{"compound": "ordered KTe0.5S1.5", "space_group": "P21/c, No. 14", "method": "ML-r2SCAN+rVV10", "vibrational contribution to the free energy at 1000 K [meV/atom]": -443}
{"compound": "C16H17GaBrNAu", "space_group": "P-1, No. 2", "method": "ML-r2SCAN+rVV10 shifted to the HSE06 gap", "real part of the complex refractive index at 589 nm": 1.91}
{"compound": "InS(010)/Si(111)", "method": "ML-r2SCAN+rVV10", "shortest nearest-neighbour distance across the interface [Å]": 2.16}
{"compound": "Y5GaTe4", "space_group": "C2/m, No. 12", "method": "ML-r2SCAN+rVV10", "ε_2 at 3 eV excluding the intraband (Drude) term": 5.84}